Rough figures, taken from calculations and perturbed at random.

Entry for Y on the Zr site neighboring Sc on the Zr site in monoclinic zirconium(IV) oxide (P21/c) (remark: the host may rearrange around Sc_Zr–Y_Zr(0)): approximate HSE pair binding energy (neutral defects, > 0 is attractive) = about 1.63 eV.
Within the approximate r2SCAN+rVV10 with HSE06 band edges approximation, the ΔEv (Te relative to GaN) for trigonal Te(10-10) on a cubic GaN(100) substrate takes the value 1.12 eV.
For a system consisting of Y on the Zr site neighboring Sc on the Hf site in monoclinic ordered Hf0.5Zr0.5O2 (Pc, an ordered alloy), the approximate HSE metastable E(−1/−2) - E_VBM is 0.62 eV.
For the change in electron barrier height (ΔΦB,n) of B for Si in plane 1 (site 2, with 1 Zr and 3 Si as neighbours) at a contact of amorphous Zr0.50Si0.50 on Si, sample 3, approximate r2SCAN (Ansatz, unrelaxed, k points: 4) yields about 0.1 eV.
For Mg on the Al site neighboring Li on the Al site in wurtzite aluminium nitride, we find the approximate HSE pair binding energy (neutral defects, > 0 is attractive) to be 0.0 eV.
Applied to Mg on In's site next to N on O's site in bixbyite In2O3 (Ia-3) (remark: the host may rearrange around Mg_In–N_O(+4)), approximate HSE gives the E(+4/+2) - E_VBM as about 1.0 eV.
Density functional theory with approximate r²SCAN puts the pair binding energy (C_Si⁰ + H_i⁰ ⇌ (C_Si–H_i)⁰, > 0 is attractive) for H in an interstitial position neighboring a C antisite on the Si site in 4H-carborundum at 2.48 eV.
